Estimated by a model fitted to DFT

ML-predicted HSE06 run on wurtzite GaN in P63mc, W on Ga's site next to interstitial N finished: pairing energy ((W_{Ga}–N_{i})⁺ formed from W_{Ga}⁺ + N_{i}⁰, > 0 is attractive) = 1.94 eV
ML-estimated HSE06 run on wurtzite AlN in P63mc, As on N's site next to Sc on Al's site finished: pairing energy ((As_{N}–Sc_{Al})³⁺ formed from As_{N}³⁺ + Sc_{Al}⁰, > 0 is attractive) = 0.58 eV